Approximate values: calculated results with some random noise added.

The table lists the approximate r2SCAN meta-GGA GB segregation energy at the energetically preferred site for W with B in solid solution (600 K) as about -4.5 eV.
Q: What is the approximate r2SCAN meta-GGA GB segregation energy at the energetically preferred site for W with K in solid solution (700 K)? A: about -3.60 eV.
We report the approximate r2SCAN meta-GGA GB segregation energy at the energetically preferred site for Ni with W in solid solution (700 K) as -0.17 eV.
The approximate r2SCAN meta-GGA prediction for the GB segregation energy at the energetically preferred site of P in Pt at 800 K is -2.16 eV.
We consider Al with As in solid solution (400 K), for which the approximate r2SCAN meta-GGA GB segregation energy at the energetically preferred site is about -0.69 eV.
In approximate r2SCAN meta-GGA, the GB segregation energy at the energetically preferred site associated with Ni with Fe in solid solution (600 K) is 0.25 eV.
The approximate r2SCAN meta-GGA GB segregation energy at the energetically preferred site for Pt with P in solid solution (800 K) is -2.2 eV.
The value we adopt for the approximate r2SCAN meta-GGA GB segregation energy at the energetically preferred site of Ni with Fe in solid solution (600 K) is 0.1 eV.
